Estimates, from a fitted model

# ML-estimated band gap [electron-volts]; ML-estimated Debye temperature [kelvins]
Zn2.2Cd0.8As2 | 0.64, 235
Ba3O5Se | 4.00, 270
Nb2PdS6 | 0.82, 269
Sc0.16In0.84N | 1.64, 403
CaLaRbS3 | 3.76, 260
Y0.99Gd0.01H1.6O0.7 (Fm-3m) | 2.66, 475
AlCl9Cs12H6O6 | 5.25, 143
H2PbC1.8O0.2S2N2Cl2 | 3.28, 183
FNa3O4W | 5.07, 324
CuI2 (C2/m) | 1.41, 130
Cd6Cs2S7 (P4_2nm) | 2.50, 193
Mg0.98Cu0.02O | 4.89, 910
KLaGeSe0.3S3.7 | 3.17, 223
In0.75AgGa0.25Se2 | 1.39, 176
Ga1.9Al0.1O3 | 5.06, 565
SrLaAg0.94Au0.06Te3 | 1.56, 177